ML-r2SCAN+SOC gives BrH2NaSe (P-31m, #162) a r2SCAN gap with the coupling of 3.98 eV.
ML-r2SCAN+SOC gives Ba2VO2Br5 (P-1) a r2SCAN gap with the coupling of 1.73 eV.